cubic FeCo(110) on a rhombohedral NaInS$_2$(10$\bar{1}$4) substrate; ML-r2SCAN+rVV10 with HSE06 band edges (remark: this method failed a lab check); electron injection barrier 0.21 eV
(010)-oriented Cu$_4$BeP$_2$ surface (No. 72); ML-RPBE; RPBE-calculated hydrogen adsorption energy ΔE_H* 0.11 eV